Crystal; Symmetry; System; Functional; Remark; Result
rhombohedral NpRb3S8Y3; No. 166; -; ML-r²SCAN+rVV10; -; isotopically pure average lattice thermal conductivity at room temperature (r2SCAN, BTE) 2.7 W/(m K)
monoclinic BaP3Pt2; No. 14; P-site Te, at the chemical potential limit most favorable to the defect; ML-r²SCAN with HSE06 band edges; further charges may be stable; formation energy with the Fermi level at midgap 1.2 eV